A fitted model's guesses for known or invented materials:

We ran ML-r²SCAN shifted to the HSE06 gap on Sr2TiPbO6 (space group P63/mmc) and found that its direct-transition absorption onset at α = 1 × 10⁴ cm⁻¹ is 3.36 eV. We ran ML-r²SCAN+rVV10 with HSE06 band edges on Pnma SnSe(100) on P21/m Bi2In4S9(100) and found that its Ec(SnSe) - Ec(Bi2In4S9) is 0.61 eV. We ran ML-r²SCAN+rVV10 on LiGd2Ag3Se5 (space group Cmcm) (at 300 K) and found that its heat-capacity-weighted phonon–phonon linewidth in per cent of frequency is 6.22. When BaSrIrBi (space group F-43m) is calculated with ML-r²SCAN+rVV10 and r²SCAN, the maximum longitudinal piezoelectric coefficient e33* is 0.33 C m⁻².